At the ML-r2SCAN+rVV10 with HSE06 band edges level, Ga₃PO₇(112̄0) on a ZnGa₂O₄(110) substrate shows a barrier height for holes going from the film to the substrate of -0.46 eV. According to ML-r2SCAN+rVV10 with HSE06 band edges, I-42m Zr3GeO8(001) on P63/m Si3N4(10-10) has a barrier height for holes going from the film to the substrate of -2.08 eV. At the ML-r2SCAN+rVV10 with HSE06 band edges level, BiNbO₄(110) on a TiO₂(110) (P4₂/mnm) substrate shows a barrier height for holes going from the film to the substrate of -0.33 eV. According to ML-r2SCAN+rVV10 with HSE06 band edges, AlAs(110) on a BaTiF₆(112̄0) substrate has a barrier height for holes going from the film to the substrate of 5.72 eV. At the ML-r2SCAN+rVV10 with HSE06 band edges level, Te(101̄0) on a BaSiO₃(001) substrate shows a barrier height for holes going from the film to the substrate of 2.44 eV. At the ML-r2SCAN+rVV10 with HSE06 band edges level, BaMoO₄(001) on a SrF₂(110) substrate shows a barrier height for holes going from the film to the substrate of 1.78 eV. At the ML-r2SCAN+rVV10 with HSE06 band edges level, LiZnP(110) on a Sr₂Nb₂O₇(010) substrate shows a barrier height for holes going from the film to the substrate of 3.78 eV. At the ML-r2SCAN+rVV10 with HSE06 band edges level, GaPO₄(0001) on a Cu₃VS₄(110) substrate shows a barrier height for holes going from the film to the substrate of -2.81 eV. According to ML-r2SCAN+rVV10 with HSE06 band edges, RbLuS₂(101̄1) on a RbHoSe₂(101̄4) substrate (remark: 4f levels left out) has a barrier height for holes going from the film to the substrate of -0.70 eV. At the ML-r2SCAN+rVV10 with HSE06 band edges level, AgInS₂(101) on an As₂Te₃(201) substrate shows a barrier height for holes going from the film to the substrate of -0.60 eV. At the ML-r2SCAN+rVV10 with HSE06 band edges level, KInTe₂(110) on a hexagonal MoTe₂(0001) substrate shows a barrier height for holes going from the film to the substrate of 0.71 eV. At the ML-r2SCAN+rVV10 with HSE06 band edges level, SrBi₂Ta₂O₉(110) on a Bi₂Te₂Se(0001) substrate, fit 2 shows a barrier height for holes going from the film to the substrate of -1.85 eV. At the ML-r2SCAN+rVV10 with HSE06 band edges level, I-42d AgInS2(101) on R-3m RbLuSe2(0001) shows a barrier height for holes going from the film to the substrate of -1.49 eV. At the ML-r2SCAN+rVV10 with HSE06 band edges level, BaCu₂O₂(001) on a ZnF₂(110) substrate shows a barrier height for holes going from the film to the substrate of 4.64 eV. At the ML-r2SCAN+rVV10 with HSE06 band edges level, P-3m1 La2O2S(0001) on Fm-3m K2Pt(110) shows a barrier height for holes going from the film to the substrate of -1.27 eV. At the ML-r2SCAN+rVV10 with HSE06 band edges level, ZnGeAs₂(100) on a TlF(100) substrate shows a barrier height for holes going from the film to the substrate of 1.79 eV.